Q: What does ML-r2SCAN+rVV10 give for TeN₃ [Cm, monoclinic] (temp. 300 K)?
A: The isochoric heat capacity is 1.49 MJ/(m³ K).

Task: estimate the ML-r2SCAN result for Ce₂PrGa₃Ir₁₂ [P6̄m2, hexagonal].
Answer: formation energy with spin-orbit coupling -0.61 eV/atom